README: all listed values are machine-learned estimates of what the stated method would give and should not be cited as calculations or measurements. Some random noise has been added.

Entry for a H–Co defect pair (H_i–Co_Si) in zincblende Si0.5Ge0.5 (alloy in an ordered configuration): surrogate hybrid DFT (HSE06) complex binding energy for neutral pair from neutral constituents (isolated defects minus complex) = about 2.1 eV.
The relaxed work of separation that surrogate DFT (r2SCAN) assigns to the Os(0001)/ZrO2-terminated cubic perovskite-structured BaZrO$_{3}$(001) stack with 9.5 atoms of N per square nanometre between the layers (remark: not checked against measurements) is about 0.61 J/m^2.
For the E<sub>b</sub> for neutral defects (isolated defects minus complex) of the H<sub>O</sub>-Sb<sub>O</sub> complex in rutile SnO<sub>2</sub>, surrogate hybrid DFT (HSE06) yields 0.1 eV.
We report the surrogate hybrid DFT (HSE06) E_b (neutral pair from neutral constituents, > 0 is attractive) for Ge on Si's site next to interstitial Ni in Si2N2O (Cmc21) as 1.0 eV.
The predicted interface segregation energy for a single Bi atom replacing Ge located at the Ge(111)/VSi$_{2}$ boundary (remark: an idealized interface), using surrogate DFT (r2SCAN), is -1.27 eV.
Turning to the arsenic-boron pair (As_Zn–B_i) in zincblende zinc sulphide, the surrogate hybrid DFT (HSE06) Eb (neutral defects, > 0 is attractive) amounts to about 2.98 eV.
According to surrogate DFT (r2SCAN), the interface segregation energy (lowest-energy interface site minus semiconductor bulk site) for an interface between Zn and Si(100) containing an extra Li atom between lattice sites (remark: an idealized interface) equals -1.00 eV.
With the surrogate r2SCAN+rVV10 functional, the relaxed work of adhesion for Tl(0001) bonded to antifluorite-structured Na$_{2}$O(111) with Mg at an areal density of 5.5 nm^-2 in between (remark: this method failed a lab check: a work of adhesion's change between two substrates) works out to about 0.8 J/m^2.
Density functional theory with surrogate DFT (r2SCAN) puts the separation energy per unit area (after relaxation, impurity kept on the side that minimizes the energy) for Os(0001) on B-terminated aluminium diboride-structured NbB$_{2}$(0001) with Al at 0.22 monolayer coverage where the two meet (remark: not checked against measurements) at 1.5 J/m^2.
With surrogate hybrid DFT (HSE06), the E_b (neutral pair from neutral constituents, > 0 is attractive) for the C_Ga-Sb_O associate in beta-gallium oxide (C2/m) is 2.0 eV.
When a single Pt interstitial placed at the Rh-on-Si(100) interface (remark: an idealized interface) is treated with surrogate DFT (r2SCAN), the segregation energy (negative when the best interface site is more stable than a site inside the semiconductor) is -2.06 eV.
For 1L MoS$_{2}$ containing H occupying one S site and one Se atom in place of a host S atom as nearest neighbours, the binding energy (energy released when two neutral defects form a neutral pair) at the surrogate hybrid DFT (HSE06) level of theory is 0.72 eV.
The surrogate hybrid DFT (HSE06) prediction for the binding energy of the complex (> 0 is attractive) for neutral pair from neutral constituents of O on N's site next to interstitial O in wurtzite AlN (P63mc) is 3.0 eV.
